Surrogate-model predictions

- film of Fm-3m YH2(111) on P-3m1 BaMg2Sb2(0001): ML-estimated r2SCAN+rVV10 (remark: this method failed a lab check: work of separation) ideal work of separation 0.9 J m⁻²
- β-YF3-structured YF3(001) with a Cr(110) overlayer: ML-estimated r2SCAN+rVV10 (remark: this method failed a lab check: a work of adhesion's change between two substrates) ideal work of separation 0.94 J m⁻²
- film of Pm-3m YPt3(110) on Pnma LaScO3(001): ML-estimated r2SCAN+rVV10 (remark: this method failed a lab check: work of separation) ideal work of separation 2.19 J m⁻²
- Si-ended 312 MAX-structured Ti3SiC2(0001) with a Zn(0001) overlayer: ML-estimated r2SCAN+rVV10 (remark: this method has passed no lab check, and failed one on pairs that react) ideal work of separation 1.71 J m⁻²
- Fm-3m Ca(111) on P63/mmc WSe2(0001): ML-estimated r2SCAN+rVV10 (remark: this method failed a lab check: work of separation) ideal work of separation 1.01 J m⁻²
- Mo(110) on Y-ended YB2(0001) (aluminium diboride structure): ML-estimated r2SCAN+rVV10 (remark: this method has passed no lab check, and failed one on pairs that react) ideal work of separation 3.19 J m⁻²
- I4/mmm VNi3(101) on P4/mmm CuAu(110): ML-estimated r2SCAN+rVV10 ideal work of separation 3.94 J m⁻²
- film of Pm-3m CuAu3(110) on Cmce Ga(001): ML-estimated r2SCAN+rVV10 ideal work of separation 2.25 J m⁻²
- Pmmn Cu3Al(100) on R-3m NaScO2(0001): ML-estimated r2SCAN+rVV10 (remark: this method failed a lab check: work of separation) ideal work of separation 0.6 J m⁻²
- film of I4/mmm TaNi2(112) on R-3m PtCoO2(11-20): ML-estimated r2SCAN+rVV10 ideal work of separation 4.38 J m⁻²
- film of Immm V3B4(112) on R-3m Bi2Se3(0001): ML-estimated r2SCAN+rVV10 (remark: this method failed a lab check: work of separation) ideal work of separation 1.13 J m⁻²
- Fddd TiSi2(111) on I4/mmm Sr2TiO4(001): ML-estimated r2SCAN+rVV10 (remark: this method failed a lab check: work of separation) ideal work of separation 1.22 J m⁻²